At the ML-DFT-r2SCAN level, YLaSn in #139 shows a bulk-to-shear modulus ratio of 1.66.